Machine-learning estimates, not calculations

ML-estimated HSE06 predicts that Ta on the Si sublattice with Sc substituting for Si as its nearest neighbour in Si2N2O in Cmc21 (remark: shallow levels aren't counted) has a (+1/0) level measured from the valence band maximum of 0.47 eV.
ML-predicted r2SCAN predicts that the interstitial Pt atom carrying total charge +2 in LaAlO3 in R-3c (rhombohedral) has a long-range migration barrier of 2.19 eV.
ML-HSE06 predicts that the 0 state of Mo interstitial in zinc-blende GaSb has a migration enthalpy of 1 eV.
ML-predicted HSE06 gives a nearest-neighbor pair of W in place of one Hf atom and substitutional Mo on the Hf sublattice in HfO2 in Pca21 (remark: shallow levels aren't counted) a transition level above valence band (0/-1) of 4.47 eV.
ML-estimated r2SCAN predicts that migration of interstitial cadmium in Si in Fd-3m (diamond-cubic, charge 0) has an energy barrier for diffusion (excluding formation) of 0.84 eV.
ML-HSE06 gives N on O's site next to Sn on Ge's site in rutile GeO2 (remark: shallow levels aren't counted) an energy of the 0/-1 transition below the conduction band bottom of 1.57 eV.
estimated HSE06 predicts that arsenic in place of one silicon atom paired with an extra, interstitial beryllium atom in α-quartz SiO2 (remark: shallow levels aren't counted) has a +3/+1 charge-state transition energy above the VBM of 1.19 eV.
surrogate HSE06 gives the Sc_Al substitutional defect immediately neighbouring interstitial O in corundum (Al2O3) a binding energy with the Fermi level at the valence band's top of 0.46 eV.
ML-estimated r2SCAN gives O on the W site paired with a W vacancy in W (bcc) a migration barrier of 1.65 eV.
ML-predicted HSE06 gives the 1NN complex of Mn at a site normally held by Al with Ge at a site normally held by Al in wurtzite AlN a binding energy (positive if they attract) (Ge_Al(+1) + Mn_Al(0) → Ge_Al–Mn_Al(+1)) of 0.06 eV.
estimated HSE06 gives a complex of Ge on the Zr site and a Mo_Zr substitution in monoclinic ZrO2 a Fermi-level-dependent binding energy at mid-gap of 0.41 eV.
ML-estimated HSE06 gives F on the O sublattice with Fe occupying one Sn site as its nearest neighbour in rutile SnO2 (remark: shallow levels aren't counted) a ε(+2/+1) referenced to the valence band edge of 0.49 eV.